intermetallic Cs2VIn2 (Ibam) | ML-r2SCAN+rVV10 | hole effective mass along c 1.11 m₀